These calculated values have been blurred a little, so none is exact

With approximate HSE06, we obtain for the first-neighbour pair formed by F on the O sublattice and N substituting for O in alpha-quartz GeO2 (P3121) (remark: F_O–N_O(0) has rearranged away from the named sites) a binding energy with pair and constituents neutral of 4.11 eV. With approximate HSE06, we obtain for the V_Zn-V_Zn pair in zincite (ZnO) (remark: the host may rearrange around v_Zn–v_Zn(0)) a binding energy for v_Zn(0) + v_Zn(0) → v_Zn–v_Zn(0) of 1.04 eV. With approximate HSE06, we obtain for N on P's site next to O on P's site in zinc-blende InP a pair binding energy at total charge -1 of 0.41 eV. Calculations on substitutional Ge on the Si sublattice paired with Sn substituting for Si in α-quartz SiO2 with approximate HSE06 (remark: the host may rearrange around Ge_Si–Sn_Si(-2); a lower state of Ge_Si–Sn_Si(-2) may be missing) yield a pair binding energy for a Fermi level at the conduction band's bottom of 0.64 eV. With approximate HSE06, we obtain for gallium replacing a silicon atom next to a Ga_Si substitution in zinc-blende SiGe (an ordered alloy) an energy lowering upon pairing, Ga_Si(-1) + Ga_Si(-1) → Ga_Si–Ga_Si(-2) of -0.2 eV. With approximate HSE06, we obtain for the Sn_Ga-F_i complex in wurtzite GaN (remark: F_i can rearrange into a lower defect) a binding energy of the 0 complex of 1.44 eV. With approximate HSE06, we obtain for the Te-on-Si substitution with an interstitial Cl atom as its nearest neighbour in c-Si a E_B (neutral) of 0.63 eV. Calculations on the Ca_Zr-F_i pair in monoclinic ZrO2 with approximate HSE06 (remark: Ca_Zr–F_i can rearrange into a lower defect; F_i can rearrange into a lower defect) yield a defect-pair binding energy for Ca_Zr(-2) + F_i(-1) → Ca_Zr–F_i(-3) of 0.35 eV. With approximate HSE06, we obtain for the B_N substitutional defect adjacent to interstitial H in hexagonal BN a binding energy (positive if they attract) (between neutral defects) of 3.5 eV. Calculations on a H interstitial beside a Bi atom occupying a Ge site in diamond-cubic Ge (Fd-3m) with approximate HSE06 yield a binding energy (positive if they attract) (Fermi level at the conduction band's bottom) of 1.21 eV. With approximate HSE06, we obtain for a complex of a C_Si substitution and P in place of one Si atom in beta-SiC a complex binding energy for total charge +1 of 0.14 eV. With approximate HSE06, we obtain for a single Fe atom replacing Ga as a nearest neighbour of the H_i defect in β-Ga2O3 a binding energy (positive if they attract) (Fe_Ga(0) + H_i(+1) → Fe_Ga–H_i(+1)) of -0.41 eV. Calculations on Be on C's site next to interstitial C in C (Fd-3m) with approximate HSE06 (remark: Be_C–C_i(0) has rearranged away from the named sites) yield a binding energy (positive if they attract) (between neutral defects) of 6.33 eV. Calculations on Na at a site normally held by Sn adjacent to an interstitial H atom in litharge-type SnO with approximate HSE06 yield a pair binding energy at total charge 0 of 0.42 eV. With approximate HSE06, we obtain for Sr on Hf's site next to a vacancy of O in ferroelectric orthorhombic HfO2 a neutral binding energy of 7.2 eV. With approximate HSE06, we obtain for a Zr atom occupying an In site paired with a missing O atom in bixbyite In2O3 (Ia-3) a binding energy of the neutral pair of -0.4 eV. Calculations on the B_Al-Mg_Al complex in wurtzite AlN (P63mc) with approximate HSE06 yield an energy released by the reaction B_Al(0) + Mg_Al(0) → B_Al–Mg_Al(0) of 0.56 eV. Calculations on a complex of a Si_Hf substitution and a Ta_Hf substitution in HfZrO4 (Pc) (an ordered alloy) with approximate HSE06 yield a complex binding energy for total charge -1 of 0.55 eV. With approximate HSE06, we obtain for a single C atom replacing N and the Ti-on-Si substitution side by side in beta-Si3N4 a binding energy when E_F lies at the conduction band's bottom of -1.85 eV. With approximate HSE06, we obtain for a vacancy of Mo next to a vacancy of Mo in bulk 2H-MoS2 (remark: v_Mo–v_Mo(-3) may not be converged; v_Mo–v_Mo can rearrange into a lower defect) a binding energy of the -3 complex of 1.49 eV. With approximate HSE06, we obtain for the Hf_Y-V_O complex in bixbyite Y2O3 an energy gain upon Hf_Y(-1) + v_O(-1) → Hf_Y–v_O(-2) of 0.36 eV. With approximate HSE06, we obtain for La on the Al site next to a vacant Al site in α-Al2O3 (remark: La_Al–v_Al can rearrange into a lower defect; v_Al can rearrange into a lower defect) an energy released by the reaction La_Al(0) + v_Al(-1) → La_Al–v_Al(-1) of 1.91 eV. Calculations on Ga on the Mg sublattice in the first coordination shell of a single N atom replacing O in periclase (MgO) with approximate HSE06 yield a complex binding energy with E_F at the conduction band's bottom of -0.17 eV.